Ba on Sr's site in Ba2SrSi2O7 (space group C2/c) was studied in ML-DD-RSH-CAM (remark: further charges may be stable), where its trap level Et − Ev (0/-) equals 7.59 eV.
a-(B2O3)0.25(TiO2)0.462(SiO2)0.15(BaO)0.137 was studied in ML-r²SCAN with HSE06's shift (remark: a learned potential made the glass; this method failed a lab check), where its estimated E_Tauc equals 4.39 eV.
Within ML-r²SCAN with HSE06's shift, a-(La2O3)0.282(SiO2)0.359(ZrO2)0.282(TiO2)0.077 (remark: a learned potential made the glass; this method failed a lab check) is found to have an estimated E_Tauc of 4.98 eV.
Within ML-PBEsol+U, tetragonal nickel(II) chromate (space group P4/nbm, #125) is found to have an electronic contribution to the dielectric constant of 6.08.